| Crystal | Symmetry | Case | Functional | Remark | Result |
|---|---|---|---|---|---|
| CsTmS$_2$ | R$\bar{3}$m | F$_{S}$ center | ML-HSE06 | further charges may be stable; 4f levels left out | (+1/0) defect level above the top of the valence band 3.03 eV |
| MnPt3Te8 | R-3m | - | ML-r2SCAN | - | mean linear CTE at 300 K 11.7 10⁻⁶/K |
| pyrochlore In$_2$Ru$_2$O$_7$ | - | - | ML-r2SCAN | - | predicted bandgap 0.05 eV |
| Hf$_7$SnO$_{16}$ | I$\bar{4}$m2 | - | ML-HSE06 | - | predicted bandgap 5.83 eV |
| Zr$_2$LaPt | Pnma | - | ML-r2SCAN | - | E$_{form}$ -0.60 eV per atom |
| Nb$_3$N$_2$ | R$\bar{3}$c | - | ML-r2SCAN | - | E$_{form}$ -1.13 eV per atom |
| Mg2ZnTeAs2O11 | P63/mmc | - | ML-DD-r²SCANH with spin-orbit coupling | - | predicted bandgap 5.76 eV |
| amorphous Si72Sr28 oxynitride with 14% N | - | - | ML-r2SCAN | a learned potential made the glass | predicted E$_g$ including tail states 3.63 eV |